Rough figures, taken from calculations and perturbed at random

With approximate HSE06, we obtain for a sulfur dopant on an oxygen site adjacent to a zirconium dopant on a silicon site in low quartz (silicon(IV) oxide) a binding energy (positive if they attract) (S_O(0) + Zr_Si(-1) → S_O–Zr_Si(-1)) of 0.74 eV.

With approximate HSE06, we obtain for a magnesium dopant on a hafnium site adjacent to a scandium dopant on a hafnium site in monoclinic hafnium dioxide a transition level above valence band (-1/-3) of 0.96 eV.